Estimates for ideal, clean interfaces

Calculations on a Mg (0001)/YAlO3 (100) stack with ML-estimated r2SCAN+rVV10 (remark: this method failed a lab check: a work of adhesion's change between two substrates) yield a work of separation of 1 J m⁻².
Calculations on a film of orthorhombic InGaN2 (100) [wurtzite (11-20)] on cubic ZnAl2O4 (100) with ML-estimated r2SCAN+rVV10 yield a work of separation of 3 J m⁻².
With ML-estimated r2SCAN+rVV10, we obtain for a film of D019 Ti3Al (0001) on rhombohedral ZnGeO3 (0001) (remark: this method failed a lab check: work of separation) a work of separation of 2.1 J m⁻².
Calculations on a film of cubic TmAu (100) on β-Co (111) with ML-estimated r2SCAN+rVV10 yield a work of separation of 3.5 J m⁻².
With ML-estimated r2SCAN+rVV10, we obtain for a film of B2 YbIn (100) on trigonal HfS2 (0001) (remark: this method failed a lab check: work of separation) a work of separation of 1.6 J m⁻².
Calculations on a film of rhombohedral B13C2 (01-12) on orthorhombic Ge2ON2 (110) with ML-estimated r2SCAN+rVV10 (remark: this method failed a lab check: work of separation) yield a work of separation of 3.9 J m⁻².
Calculations on R-3m Y2C(0001) on P63/mmc VP(10-10) with ML-estimated r2SCAN+rVV10 yield a work of separation of 2.7 J m⁻².
Calculations on P4/mmm CoPt(100) on P6/mmm NbAu2(10-11) with ML-estimated r2SCAN+rVV10 yield a work of separation of 4.2 J m⁻².
With ML-estimated r2SCAN+rVV10, we obtain for a film of tetragonal WB (001) on monoclinic InTaO4 (010) (remark: this method failed a lab check: work of separation) a work of separation of 1.7 J m⁻².
Calculations on a film of cubic CoGa (111) on β-Co (111) with ML-estimated r2SCAN+rVV10 yield a work of separation of 4 J m⁻².
With ML-estimated r2SCAN+rVV10, we obtain for a film of cubic YPt3 (100) on C49 ZrSi2 (010) a work of separation of 4.8 J m⁻².
Calculations on a film of hexagonal Ti2GaC (0001) on β-Zr2N2S (0001) with ML-estimated r2SCAN+rVV10 (remark: this method failed a lab check: work of separation) yield a work of separation of 3.7 J m⁻².